Surrogate-model predictions

Compound	Method	Remark	Work of separation [J/m²]
GeS (100) with a CoSn (0001) overlayer	ML-r²SCAN+rVV10	this method failed a lab check: work of separation	1.66
SrHg (100) with a NbAs (001) overlayer	ML-r²SCAN+rVV10	-	2.18